Compound & Space group & Method & Remark & top zone-centre optical mode [cm-1] \\
\hline
orthorhombic Pt$_6$Sc$_2$Pb$_3$ & Cmcm & ML-r2SCAN+rVV10 & without LO-TO splitting & 228 \\